# Approximate values from a learned model for real and hypothetical materials (not calculations)

| crystal | space group | theory | electron band mass [mₑ] |
|---|---|---|---|
| Mg2ZnTe3 | C2/m, #12 | ML-r2SCAN+rVV10 | 0.32 |
| NiAu2F8 | P21/c | ML-r2SCAN+U | 2.75 |
| Fr3As2Cl9 | P-3m1, #164 | ML-r2SCAN+rVV10 | 0.56 |
| Ba4Ca3Mn2CdBi2O16 | P1, #1 | ML-DFT-r2SCAN | 2.20 |
| Rb3H2Cl4O6F3 | P21 | ML-DFT-r2SCAN | 8.1 |
| Rb2Mg3Br8 | C2/m, #12 | ML-r2SCAN+rVV10 | 0.35 |
| Mg2ScTaO6 | P-6, #174 | ML-r2SCAN+U | 1.95 |
| Ba3BiAs | C2/c, #15 | ML-r2SCAN+rVV10 | 0.269 |
| Tl3CrF6 | P2_1/c, #14 | ML-r2SCAN+U | 0.79 |
| Zn3PBr2F | Pm, #6 | ML-r2SCAN+rVV10 | 0.265 |
| Rb3YTa2O8 | P-3m1, #164 | ML-DFT-r2SCAN | 0.54 |
| K2BiInBr6 | R3, #146 | ML-r2SCAN+rVV10 | 0.84 |
| NaCdAsO4 | P6_3, #173 | ML-DFT-r2SCAN | 0.40 |
| CaV2PbSeO10 | C2/m | ML-DFT-r2SCAN | 3.1 |
| Zn3B7O13Br | R3c, #161 | ML-DFT-r2SCAN | 0.60 |
| CuBH22C30SeN8 | P-1, #2 | ML-r2SCAN+rVV10 | 6.7 |